ML estimates (not calculations):

- amorphous La61Si34Ta5 oxynitride with 14% N: an ML model of a learned potential ρ 5.4 g/cm³